Calculated results with some random noise added

Crystal & System & Method & Result \\
\hline
beta-Ga2O3 & nearest-neighbor pair of S substituting for O and Ge on the Ga site & approximate HSE06 & complex binding energy for total charge +3 -0.96 eV \\
Hf0.5Zr0.5O2 in hafnia's polar orthorhombic form, with Hf and Zr in alternate (001) planes & La_Zr-N_O complex & approximate HSE06 & binding energy (positive if they attract) (La_Zr(-1) + N_O(+1) → La_Zr–N_O(0)) 0.28 eV \\